Machine-learning estimates, not calculations

Compound, Case, Theory, Remark, Result
silicon, palladium replacing a silicon atom next to antimony substituting for silicon, surrogate HSE06, shallow levels aren't counted, (0/-1) level measured from the valence band maximum 1.01 eV
monoclinic HfO2, nearest-neighbor pair of a V_Hf vacancy and a Lu atom occupying a Hf site, estimated HSE06, shallow levels aren't counted, ε(-3/-5) referenced to the valence band edge 2.39 eV